# Surrogate-model predictions for possibly hypothetical materials (not first-principles results)

Q: What does ML-r2SCAN with HSE06 band edges give for an oxygen interstitial in tetragonal K$_{7}$Sr$_{3}$Bi$_{7}$W$_{2}$O$_{23}$ (No. 141) (in the growth that favours it most) (remark: further charges may be stable)?
A: The midgap formation energy is 0.86 eV.

Q: What does ML-r2SCAN+rVV10 give for a triclinic Tl$_{2}$P$_{2}$H$_{7}$F$_{3}$(101) slab (No. 1)?
A: The surface energy is 0.18 J m-2.

Q: What does ML-r2SCAN+rVV10 give for a monoclinic K$_{2}$YbScTe$_{2}$S$_{2}$(001) slab (No. 8)?
A: The surface energy is 0.43 J m-2.

Task: estimate the ML-HSE06 result for the (100) surface of Mg2OS (Pmmn) (from the bulk band edges).
Answer: ionisation energy 5.81 eV

Q: What does ML-r²SCAN give for Er2LiSe (Cmcm)?
A: The bulk modulus B is 55 GPa.

Q: What does ML-r2SCAN+rVV10 give for Li$_{2}$CN$_{2}$ (101) (I4/mmm) covered by Al (100) (Fm$\bar{3}$m) (remark: this method failed a lab check)?
A: The separation work is 0.40 J m-2.

Task: estimate the ML-r²SCAN result for tetragonal La$_{2}$MnPt$_{4}$Ti$_{3}$ (No. 115).
Answer: unscreened plasma frequency 2.26 eV

Q: What does ML-r²SCAN give for amorphous Sn61Si22Ga12Pd5 oxide (remark: a learned potential made the glass)?
A: The low-frequency dielectric constant is 11.6.